Estimates, from a fitted model

# ML-estimated band gap [electron volts]; ML-estimated atomic volume Ω [Å³]; ML-estimated Young's modulus [GPa]
EuZnAsSe4 [Ama2]: 1.62 26.0 44.2
Li$_{0.99}$Ba$_{0.01}$MgN: 3.23 10.57 188
CsSbP$_{2}$S$_{6}$: 2.85 26.4 24.3
Cs$_{0.7}$Rb$_{0.3}$I: 5.78 47.5 17.0
Cs$_{9}$Ta$_{3}$Bi$_{4}$O$_{24}$: 2.48 19.33 47.3
K$_{12}$Cd$_{3}$Ga$_{2}$Te$_{8}$Se$_{4}$: 2.38 35.0 24.0
RbH2IO5: 3.60 14.11 32.6
HPdClO: 1.86 14.49 36.0
Ba$_{0.1}$Sr$_{2}$Zn$_{0.9}$MoO$_{6}$: 2.73 12.59 136
Ba$_{5}$BiO$_{6}$: 2.43 20.5 84
HfS$_{1.8}$Te$_{0.2}$: 1.11 23.6 61
NaHf2CuS5: 1.62 20.6 70
Y0.98Eu0.02PO4: 8.52 11.97 160
AlBaCrSe$_{4}$: 1.60 26.6 49.5
CaIr$_{0.15}$Rh$_{0.85}$O$_{3}$: 0.37 11.25 179
Ba$_{0.07}$Sr$_{1.93}$ZnWO$_{6}$: 3.65 12.57 143
Pr0.18Nd0.82ZnAsO: 1.69 18.33 107
Gd$_{0.67}$Sc$_{1.33}$Se$_{3}$: 1.15 23.9 83
Cs$_{1.9}$Rb$_{0.1}$SnIBr$_{5}$: 2.24 37.6 14.9
Rb$_{2}$SeI$_{6}$: 1.27 41.1 15.0
Cd2As3F: 1.25 21.8 54
rhombohedral B$_{4.8}$Bi$_{1.2}$O [R$\bar{3}$m]: 1.20 11.98 183
Rb$_{2}$Sn$_{0.9665}$Te$_{0.0335}$Cl$_{6}$: 3.95 28.9 15.9
NaS0.9O0.1: 2.21 22.1 33.5